# Machine-learning estimates for known or invented materials (not simulated directly)

1. P63/mmc Ti3SiC2(0001) on P63mc GaN(11-20): ML-r2SCAN+rVV10 with HSE06 band edges (remark: this method failed a lab check) electron Schottky barrier 0.67 eV
2. Al0.4375Ga0.5625Sb/In0.75Al0.25As on Al0.0625Ga0.9375Sb(001): ML-HSE06 + spin-orbit coupling (remark: this method failed a lab check) CBM of In0.75Al0.25As relative to Al0.4375Ga0.5625Sb -0.97 eV
3. barium strontium indium selenide (Ba2SrIn8Se15) (space group P1): ML-r2SCAN+rVV10 (remark: without LO-TO splitting) ω_max(Γ) 256 1/cm
4. TlGa7 (space group Fm-3m), (311) surface: ML-r2SCAN surface formation energy 0.32 J m⁻²
5. BaMgHgSb2 (space group Cmc21): ML-r2SCAN+rVV10 CBM effective mass 0.238 m0
6. Pa2TiZnBa4O12 (space group C2/m): ML-r2SCAN mh 1.47 m0
7. a-(Zn0.54Mg0.46)O: ML-r2SCAN+rVV10 (remark: a learned potential made the glass) E_form -2.10 eV/atom
8. Fm-3m PbTe(111) on P43212 ZnP2(001): ML-r2SCAN+rVV10 with HSE06 band edges VBM of PbTe relative to ZnP2 0.51 eV
9. BaCaS2 (space group R-3m): ML-r2SCAN optical permittivity ε_opt 4.55
10. HfIr3/AlGaN2(000-1) metal-semiconductor junction: ML-r2SCAN interfacial energy 1.75 J m⁻²
11. MnSeS4F (space group P2_1), (102) surface, from the bulk band edges: ML-r2SCAN+U ionisation energy 5.83 eV
12. film of HfRu(111) [Pm-3m] on BaTiF6(01-12) [R-3m]: ML-r2SCAN+rVV10 (remark: this method failed a lab check) ideal work of separation 1.07 J m⁻²
13. AlSeI (space group P2_1/c), (100) surface: ML-r2SCAN+rVV10 ionisation energy 6.55 eV
14. intermetallic Ca3Pt (space group Pnma), (031) surface: ML-r2SCAN WF 2.85 eV
15. aluminum zinc copper oxide (AlZnCu3O7) (space group Pc), at 300 K: ML-r2SCAN kL (no isotope scattering) 11.5 W m⁻¹ K⁻¹
16. a-In-Sn-Si-Ga-O (cation ratio In:Sn:Si:Ga = 39:35:17:9): ML-r2SCAN+rVV10 (remark: a learned potential made the glass) E_form -1.99 eV/atom
17. SnSb4O12 (space group P1): ML-r2SCAN+U enthalpy of formation -1.56 eV/atom
18. platinum manganese (space group Pbcn): ML-r2SCAN, quasi-harmonic to first order direction-averaged linear expansion coefficient αL(300 K) computed with the r2SCAN functional 10.7 ppm/°C
19. Sb5Mn2Te2 (space group Cmcm), (010) surface: ML-r2SCAN+rVV10 surface formation energy 0.39 J m⁻²
20. amorphous germanium-antimony-selenium (18 at.% Ge, 8 at.% Sb and 74 at.% Se): ML-r2SCAN+rVV10 (remark: a learned potential made the glass) E_form -0.12 eV/atom
21. barium beryllium oxide (Ba3BeO6) (space group C2/m): ML-HSE06 optical permittivity ε_opt 3.31
22. V6Ti2Np4CeLiO30 (space group P1), (001) surface, from the bulk band edges: ML-HSE06 ionisation energy 6.95 eV
23. uranium molybdenum nitride (UMo23N48) (space group C222), (101) surface: ML-r2SCAN ionisation energy 5.16 eV
24. Hf2ScTiC2N2 (space group P4/mmm): ML-r2SCAN bulk modulus 251 GPa